La6Al5Ni6Ir2 [#71]; ML-r²SCAN; wavelength (dip in reflectance) 519 nm
BaScRh2Zn2 [#13]; ML-r²SCAN; wavelength (dip in reflectance) 500 nm
Sr2SnGa4Sc3 [#115]; ML-r²SCAN; wavelength (dip in reflectance) 463 nm
Rh2PtIr [P4/mmm]; ML-r²SCAN; wavelength (dip in reflectance) 429 nm
InCo2Al2 [P4/nmm]; ML-r²SCAN; wavelength (dip in reflectance) 460 nm
Zr3Ti2AlNiAg3 [#216]; ML-r²SCAN; wavelength (dip in reflectance) 532 nm
SrPdAg2 [Cmcm]; ML-r²SCAN; wavelength (dip in reflectance) 461 nm
Ba2Ag2Au [C2/m]; ML-r²SCAN; wavelength (dip in reflectance) 484 nm
Ca7Mn8Al22Fe [I4/mmm]; ML-r²SCAN; wavelength (dip in reflectance) 509 nm
Np2Rh4CuGa3 [#115]; ML-r²SCAN; wavelength (dip in reflectance) 546 nm
CrNi4Pt7 [P-1]; ML-r²SCAN; wavelength (dip in reflectance) 491 nm
Ca2Pt3GeSi4 [P-4m2]; ML-r²SCAN; wavelength (dip in reflectance) 473 nm
Zn3Sb2P4 [#166]; ML-r2SCAN+rVV10; wavelength (dip in reflectance) 552 nm
LaAg2GaP [#129]; ML-r²SCAN; wavelength (dip in reflectance) 574 nm
Ba3Rh4Zn4 [I-43m]; ML-r²SCAN; wavelength (dip in reflectance) 467 nm
Ti4Al3V8Sb3C6 [#187]; ML-r²SCAN; wavelength (dip in reflectance) 455 nm
SrZn2Sn [#38]; ML-r²SCAN; wavelength (dip in reflectance) 581 nm
Ca3ZnCu3 [#148]; ML-r²SCAN; wavelength (dip in reflectance) 508 nm
Sr3LaMg4 [#123]; ML-r²SCAN; wavelength (dip in reflectance) 568 nm
AlGa7Ge21Pt3 [#229]; ML-r²SCAN; wavelength (dip in reflectance) 526 nm
Ni2AgZn3 [#123]; ML-r²SCAN; wavelength (dip in reflectance) 427 nm
Ru2NiCu3 [#70]; ML-r²SCAN; wavelength (dip in reflectance) 514 nm
BaMgNiZn [#160]; ML-r2SCAN+rVV10; wavelength (dip in reflectance) 488 nm
Sr2Pt [C2/m]; ML-r2SCAN+rVV10; wavelength (dip in reflectance) 431 nm